Values estimated by a neural network for known or invented materials (not calculations)

ML-r²SCAN with HSE06 band edges run on VPd₂/Si (100) metal-semiconductor junction (remark: this method failed a lab check) finished: E_c − E_F at the interface = 0.6 eV
ML-r²SCAN+rVV10 with HSE06 band edges run on Mg₂Ge (111) covered by ScAlN₂ (010) [wurtzite (10-10)] finished: VBO (ScAlN₂ − Mg₂Ge) = -2.3 eV